Estimates, from a fitted model

For Dy₂MoAs₂₄Os₈W₈, the room-temperature ML-estimated volume per atom is 17.05 Å³.
Eu₄P₂Nd    ML-estimated phononic thermal conductivity    0.45 W/(m K)